These calculated values have been blurred a little, so none is exact.

[approximate r2SCAN with HSE06 band edges] The electron injection barrier for YSb on Cd2SeTe(001) (remark: this method failed a lab check: a barrier's change between two contacts on one III–V crystal; this method failed a lab check: a barrier's change between two nitrides or other such compounds on Si or Ge) is about -0.2 eV.
Approximate r2SCAN (Ansatz, on a learned potential's structure, coarse mesh) puts the segregation energy per defect for a Σ5(210) grain boundary in Cu with S in hole 1 at -1.3 eV.
Estimated binding energy (neutral pair from neutral constituents, positive means attraction) for the O–Sn complex (O$_{\mathrm{As}}$–Sn$_{\mathrm{Ga}}$) in zinc-blende gallium arsenide (F$\bar{4}$3m) (approximate HSE): about 1.95 eV.
If you need the segregation energy relative to bulk germanium for interstitial Br at the Si$_{0.5}$Ge$_{0.5}$/Ge(001) interface (0.78·10¹⁴ at./cm²) (remark: the alloy is an ordered stand-in), approximate r²SCAN gives -0.15 eV.
